Surrogate-model predictions

orthorhombic dimolybdenum carbide (010)/cubic iron rhodium (110) stack | surrogate r2SCAN+rVV10 | work per unit area to separate the interface into two free surfaces: 4.02 J m⁻²
cubic indium monotelluride (100)/hexagonal Pm(0001) stack | surrogate r2SCAN+rVV10 | work per unit area to separate the interface into two free surfaces: 2.1 J m⁻²
tetragonal BaNb₇O₉(001)/silica(100) (P4₁2₁2) stack | surrogate r2SCAN+rVV10 (remark: this method failed a lab check: work of separation) | work per unit area to separate the interface into two free surfaces: 2.34 J m⁻²
cubic NdCd(110)/monoclinic molybdenum dioxide (101̄) stack | surrogate r2SCAN+rVV10 | work per unit area to separate the interface into two free surfaces: 2.53 J m⁻²
film of copper(001) on antifluorite-structured lithium oxide (111) | surrogate r2SCAN+rVV10 (remark: this method failed a lab check: a work of adhesion's change between two substrates) | reversible work per unit area to separate the interface into two free surfaces: 0.66 J m⁻²
film of titanium aluminide (101) on ilmenite-structured magnesium titanate (101̄4) | surrogate r2SCAN+rVV10 (remark: this method failed a lab check: a work of adhesion's change between two substrates) | reversible work per unit area to separate the interface into two free surfaces: 1.67 J m⁻²
orthorhombic RbO(011)/orthorhombic cadmium diphosphide (100) stack | surrogate r2SCAN+rVV10 | work per unit area to separate the interface into two free surfaces: 0.36 J m⁻²
trigonal tellurium(101̄0)/cubic calcium pyrotantalate (100) stack | surrogate r2SCAN+rVV10 | work per unit area to separate the interface into two free surfaces: 0.29 J m⁻²
hexagonal zirconium monotelluride (112̄0)/cubic silver(110) stack | surrogate r2SCAN+rVV10 | work per unit area to separate the interface into two free surfaces: 1.33 J m⁻²
cubic copper(111)/orthorhombic gadolinium scandate (110) stack | surrogate r2SCAN+rVV10 (remark: this method failed a lab check: work of separation) | work per unit area to separate the interface into two free surfaces: 1.1 J m⁻²
orthorhombic K₂PtS₂(011)/cubic boron arsenide (110) stack | surrogate r2SCAN+rVV10 | work per unit area to separate the interface into two free surfaces: 0.33 J m⁻²
cubic gold(111)/cubic VIr₃(110) stack | surrogate r2SCAN+rVV10 | work per unit area to separate the interface into two free surfaces: 3.26 J m⁻²
film of copper(001) on tungsten carbide-structured molybdenum monocarbide (101̄0) | surrogate r2SCAN+rVV10 (remark: this method has passed no lab check, and failed one on pairs that react) | reversible work per unit area to separate the interface into two free surfaces: 3.77 J m⁻²
hexagonal niobium nitride (101̄2)/hexagonal tungsten carbide (101̄0) stack | surrogate r2SCAN+rVV10 | work per unit area to separate the interface into two free surfaces: 4.77 J m⁻²
Ibam SiSe2(110) on Fm-3m LiF(100) | surrogate r2SCAN+rVV10 | work per unit area to separate the interface into two free surfaces: 0.18 J m⁻²
Fm-3m Cu(110) on Pbcn W2C(010) | surrogate r2SCAN+rVV10 | work per unit area to separate the interface into two free surfaces: 3.73 J m⁻²
orthorhombic GeAsSe(001)/tetragonal zirconium germanate (001) stack | surrogate r2SCAN+rVV10 | work per unit area to separate the interface into two free surfaces: 0.41 J m⁻²
cubic diiridium phosphide (111)/monoclinic PbTi₃O₇(001) stack | surrogate r2SCAN+rVV10 (remark: this method failed a lab check: work of separation) | work per unit area to separate the interface into two free surfaces: 1.3 J m⁻²
film of iridium(111) on titanium disilicide (010) (C54 type) | surrogate r2SCAN+rVV10 (remark: this method has passed no lab check, and failed one on pairs that react) | reversible work per unit area to separate the interface into two free surfaces: 4.53 J m⁻²
orthorhombic Pt₂Ge₃(001)/trigonal lanthanum oxyselenide (0001) stack | surrogate r2SCAN+rVV10 (remark: this method failed a lab check: work of separation) | work per unit area to separate the interface into two free surfaces: 1.12 J m⁻²
Pnma PbBr2(001) on P21/m Zn3Mo2O9(001) | surrogate r2SCAN+rVV10 | work per unit area to separate the interface into two free surfaces: 0.44 J m⁻²
cubic YRh₂(100)/tetragonal zinc aluminum selenide (001) stack | surrogate r2SCAN+rVV10 (remark: this method failed a lab check: work of separation) | work per unit area to separate the interface into two free surfaces: 2.29 J m⁻²
I4/mmm WSi2(101) on Fd-3m ZrW2(110) | surrogate r2SCAN+rVV10 | work per unit area to separate the interface into two free surfaces: 4.91 J m⁻²
Pm-3m HoTl(110) on Pm-3m HoHg(100) | surrogate r2SCAN+rVV10 | work per unit area to separate the interface into two free surfaces: 2.21 J m⁻²
film of lanthanum(111) on molybdenum disilicide-structured tungsten disilicide (101) | surrogate r2SCAN+rVV10 (remark: this method has passed no lab check, and failed one on pairs that react) | reversible work per unit area to separate the interface into two free surfaces: 3.15 J m⁻²
tetragonal Hf₂Ge(112)/orthorhombic dimolybdenum carbide (010) stack | surrogate r2SCAN+rVV10 | work per unit area to separate the interface into two free surfaces: 5.06 J m⁻²
cubic Co₂MnSn(100)/cubic TmMg(100) stack | surrogate r2SCAN+rVV10 | work per unit area to separate the interface into two free surfaces: 3.79 J m⁻²
cubic rhodium(100)/rhombohedral lithium tantalate (112̄0) stack | surrogate r2SCAN+rVV10 (remark: this method failed a lab check: work of separation) | work per unit area to separate the interface into two free surfaces: 1.66 J m⁻²
cubic ThGe(100)/hexagonal magnesium(0001) stack | surrogate r2SCAN+rVV10 | work per unit area to separate the interface into two free surfaces: 1.36 J m⁻²
P63/mmc Ti3AlC2(0001) on I-42d CuGaSe2(110) | surrogate r2SCAN+rVV10 (remark: this method failed a lab check: work of separation) | work per unit area to separate the interface into two free surfaces: 2.95 J m⁻²
orthorhombic ZrPtGe(001)/rhombohedral Pd₂₀Te₇(112̄0) stack | surrogate r2SCAN+rVV10 | work per unit area to separate the interface into two free surfaces: 2.92 J m⁻²
cubic nickel(100)/tetragonal Hf₃Si₂(111) stack | surrogate r2SCAN+rVV10 | work per unit area to separate the interface into two free surfaces: 4.41 J m⁻²